All results below come from a machine-learned surrogate that estimates what the named method would give; none is a calculation or measurement. Some random noise has been added.

Density functional theory with ML-DFT-r2SCAN puts the segregation energy per dopant atom for a single Ti interstitial at the boundary between silicon(111) and a film of Ti5Sn3 (remark: an idealized interface) at -2.6 eV.
Here the best-site segregation energy (interface minus semiconductor interior) for Zn substituting for Si sitting between the Ta3Sn film and the silicon(110) surface (remark: an idealized interface) is given by ML-DFT-r2SCAN as about -2.0 eV.
The ML-DFT-r2SCAN prediction for the energy of segregation (dopant at the optimal interface site minus dopant in the semiconductor) of an extra Ti atom between lattice sites at the plane of contact between osmium and silicon(100) (remark: an idealized interface) is -2.8 eV.
Density functional theory with ML-DFT-r2SCAN puts the interfacial segregation energy (energy at the preferred interface site, taking the semiconductor interior as zero) for the B_Ge substitutional defect at the interface between zirconium monogermanide and germanium(100) (remark: an idealized interface) at -0.73 eV.
Checked the ML-DFT-r2SCAN segregation energy (negative when the best interface site is more stable than a site inside the semiconductor) for Ti at an interstitial site at an interface site in the Cu3Se2 (relaxed from COD 9009856)/silicon(100) stack (remark: an idealized interface) and got about -2.3 eV.
Question: For substitutional Sb placed at the gold (fcc)-on-silicon(100) interface (remark: an idealized interface), what is the segregation energy (final minus initial energy as the dopant leaves the semiconductor interior for the best interface site) in ML-DFT-r2SCAN? Answer: about -1.04 eV.
Within the ML-DFT-r2SCAN approximation, the segregation energy (negative when the best interface site is more stable than a site inside the semiconductor) for the P_Si substitutional defect at the Zr3Ga2/silicon(100) interface (remark: an idealized interface) takes the value about -0.86 eV.
In the ML-DFT-r2SCAN description of W at an interstitial site at the copper/germanium(110) interface (remark: an idealized interface), the segregation energy is -2.57 eV.
This section concerns one Zr atom in an interstitial position at the plane of contact between amorphous Ga0.9Al0.1O1.5 and silicon(100) (remark: an idealized interface; a learned potential made the glass), whose segregation energy in ML-DFT-r2SCAN is about -2.7 eV.
Based on ML-DFT-r2SCAN, the segregation energy (final minus initial energy as the dopant leaves the semiconductor interior for the best interface site) for the Ge-on-Si substitution at an interface site in the MoNi4/silicon(111) stack (remark: an idealized interface) is estimated at about 0.3 eV.
In this work, the segregation energy (final minus initial energy as the dopant leaves the semiconductor interior for the best interface site) for Ni at an interstitial site located at the silicon(110)/osmium boundary (remark: an idealized interface) at the ML-DFT-r2SCAN level is about -1.4 eV.
Turning to interstitial Nb located at the silicon(110)/Ni3Ge boundary (remark: an idealized interface), the ML-DFT-r2SCAN dopant segregation energy (positive if the dopant prefers the semiconductor interior to every interface site) amounts to -2.1 eV.
In the case of an extra Li atom between lattice sites where V3Pt meets germanium(111) (remark: an idealized interface), the energy of segregation (dopant at the optimal interface site minus dopant in the semiconductor) from ML-DFT-r2SCAN is -0.5 eV.
Entry for palladium on germanium(100) with B substituting for Ge at the interface (remark: an idealized interface): ML-DFT-r2SCAN dopant segregation energy = about -0.9 eV.
Our ML-DFT-r2SCAN estimate of the segregation energy (negative when the best interface site is more stable than a site inside the semiconductor) for the Sc5Si3/silicon(111) interface with Be on the Si sublattice (remark: an idealized interface) is -1.1 eV.
Within the ML-DFT-r2SCAN approximation, the dopant segregation energy (positive if the dopant prefers the semiconductor interior to every interface site) for the Hf5Ge3/SiGe(100) interface with a single C interstitial (remark: an idealized interface) takes the value -2.1 eV.
In ML-DFT-r2SCAN, the minimum segregation energy (interface minus semiconductor interior, at the most favourable site) associated with a substitutional B atom in the interfacial region of amorphous Si0.6Ca0.4O1.16N0.29/SiGe(100) (remark: an idealized interface; a learned potential made the glass) is -0.2 eV.
